{"formula": "Pd3Sn in contact with 6H-SiC(0001)", "xc": "ML-r2SCAN meta-GGA", "specific interfacial energy [J/m²]": 1.04}
{"formula": "Ta3Au in contact with ZnTe(001)", "xc": "ML-r2SCAN meta-GGA", "specific interfacial energy [J/m²]": 1.10}
{"formula": "WN in contact with Si(111)", "xc": "ML-r2SCAN meta-GGA", "specific interfacial energy [J/m²]": -1.69}
{"formula": "V3Pd in contact with AlGaN2(10-10)", "xc": "ML-r2SCAN meta-GGA", "specific interfacial energy [J/m²]": 1.34}
{"formula": "ScNiGa2 in contact with Si(001), with segregated Al", "xc": "ML-r2SCAN meta-GGA", "specific interfacial energy [J/m²]": 0.75}
{"formula": "Y3Si5 in contact with β-Ga2O3(-201)", "xc": "ML-r2SCAN meta-GGA", "specific interfacial energy [J/m²]": -3.75}
{"formula": "YSn3 on AlSb(001)", "xc": "ML-r2SCAN meta-GGA", "specific interfacial energy [J/m²]": 0.05}
{"formula": "MoNi4 on GaAs(001)", "xc": "ML-r2SCAN meta-GGA", "specific interfacial energy [J/m²]": 0.87}
{"formula": "Tm in contact with ZnSe(110)", "xc": "ML-r2SCAN meta-GGA", "specific interfacial energy [J/m²]": -3.52}
{"formula": "FeGe in contact with N-terminated diamond(001)", "xc": "ML-r2SCAN meta-GGA", "specific interfacial energy [J/m²]": 3.60}
{"formula": "Pd2Ge in contact with Si(111), with segregated Sb", "xc": "ML-r2SCAN meta-GGA", "specific interfacial energy [J/m²]": 0.48}
{"formula": "Ta2Si on GaP(001)", "xc": "ML-r2SCAN meta-GGA", "specific interfacial energy [J/m²]": 1.16}
{"formula": "Ru2B3 in contact with Si(001)", "xc": "ML-r2SCAN meta-GGA", "specific interfacial energy [J/m²]": 1.02}
{"formula": "Yb on O-terminated diamond(110)", "xc": "ML-r2SCAN meta-GGA", "specific interfacial energy [J/m²]": -3.57}
{"formula": "TiPdGe in contact with AlP(001)", "xc": "ML-r2SCAN meta-GGA", "specific interfacial energy [J/m²]": 0.80}
{"formula": "ScCo in contact with 3C-SiC(001)", "xc": "ML-r2SCAN meta-GGA", "specific interfacial energy [J/m²]": 1.45}